crystal & symmetry & method & predicted E$_{gap}$ [eV] \\
\hline
monoclinic TlTe$_2$O$_4$F$_3$ & Pc & ML-HSE06+D3 & 3.86 \\
trigonal NaGe$_{10}$MoTe$_8$S$_4$ & P3m1 & ML-HSEsol & 0.65 \\
C7H7Cl5Ru & P-1 & ML-DD-r2SCANH with spin-orbit coupling & 4.42 \\
orthorhombic Ag$_2$K$_2$GeS$_4$ & C222 & ML-HSE & 2.24 \\
orthorhombic Ba$_2$KBr$_5$ & Cmcm & ML-HSE & 5.36 \\
tetragonal CuAl$_3$Ti$_3$Lu$_6$La$_4$O$_{27}$ & P-42$_1$m & ML-HSE & 2.14 \\
monoclinic MnNaCl$_5$ & C2/c & ML-HSE & 1.04 \\
tetragonal CuBiLaSrO$_5$ & P4mm & ML-HSE & 1.45 \\
trigonal TiAg$_2$I$_6$ & P321 & ML-HSE & 1.48 \\
Ag18RuN6S5O18 & P3 & ML-HSE & 1.36 \\
monoclinic Fe$_2$PdNi$_2$ & C2/m & ML-HSE & 0.00 \\
cubic Au$_5$Pt$_5$Ni$_4$La$_8$ & Fm-3 & ML-HSE & 0.00 \\
orthorhombic RhSbTe$_2$S & Pnma & ML-HSE & 0.45 \\
monoclinic P$_2$HCsN$_8$ & Pc & ML-HSE & 5.65 \\
monoclinic ordered SbTe$_{0.5}$S$_{2.5}$ & P2$_1$/m & ML-HSE & 1.34 \\
Ti2HgN & P63/mmc & ML-HSE & 0.00 \\